Estimates, from a fitted model

For each compound: ML-estimated Debye temperature [K]; ML-estimated tensile modulus [GPa]
NaRuO3: 486, 146
SnGeTe<sub>3</sub>: 151, 30.4
Rb3WBr7: 119, 15.3
ScHf2Al20: 449, 136
TaSe<sub>1.82</sub>Te<sub>0.18</sub>: 191, 69
sodium indium chromium telluride (NaIn<sub>0.95</sub>Cr<sub>0.05</sub>Te<sub>2</sub>): 150, 29.0
intermetallic YFePd<sub>4</sub>: 293, 150
C5Sn2Al: 390, 145
P<sub>2</sub>Te: 237, 48.1
SmTiNbIrF: 279, 162
potassium strontium oxide (K<sub>5</sub>Sr<sub>2</sub>O<sub>6</sub>): 307, 52
copper potassium oxide (CuK<sub>2</sub>O<sub>2</sub>): 298, 51
Sr<sub>0.92</sub>Ni<sub>4</sub>Sb<sub>9</sub>Al<sub>3</sub> (space group Im-3): 297, 117
BaAgP0.8As0.2: 249, 84
Al<sub>2</sub>Cd<sub>2</sub>Si<sub>2</sub>SbAs<sub>5</sub>: 291, 86
Sr<sub>13</sub>Dy<sub>8</sub>Zn<sub>4</sub>Pt<sub>4</sub>O<sub>37</sub>: 382, 159